Estimated by a model fitted to DFT

ML-estimated r2SCAN gives Pt on interstitial sites, q = +2 in LiTaO3 (rhombohedral) a long-range migration barrier of 1.95 eV.

ML-estimated r2SCAN predicts that vacancy-mediated Mn_Si (V_Si partner), q = +2 in 4H-SiC has a hopping barrier for long-range diffusion of 5.2 eV.

ML-predicted r²SCAN gives vanadium migration by the interstitial mechanism in GeO2 (P3121) (α-quartz, charge +5) a migration barrier of 0.99 eV.

surrogate r2SCAN predicts that Se_As bound to a nearest-neighbour As vacancy with charge +2 in AlAs (F-43m) (zinc-blende) has a migration barrier of 2.56 eV.

ML-predicted r2SCAN predicts that the Pt_Si–V_Si complex in CoSi2 (Fm-3m) (fluorite-type) has an activation energy for migration of 2.07 eV.

ML-predicted r2SCAN gives Ta on interstitial sites with charge +5 in TiO2 (anatase) a hopping barrier for long-range diffusion of 2.33 eV.

estimated HSE06 predicts that interstitially diffusing Ga, q = +1 in ZrSiO4 (zircon-type) has a migration barrier of 0.29 eV.

surrogate r2SCAN gives mobile interstitial Pd in charge state 0 in zinc-blende ZnTe a migration barrier of 0.43 eV.

surrogate r2SCAN gives migration of interstitial Ga in SiO2 (P3221) (α-quartz, charge -1) a migration enthalpy of 0.62 eV.

ML-estimated r2SCAN gives Pd_int in the +1 charge state in orthorhombic YF3 a migration barrier of 1.3 eV.

ML-r2SCAN predicts that the Sb_Mo-V_Mo pair in Mo (Im-3m) (bcc) has a migration barrier of 1.74 eV.

ML-predicted r2SCAN predicts that migration of interstitial Ar in ZrO2 (P42/nmc) (tetragonal, charge 0) has a migration barrier of 1.23 eV.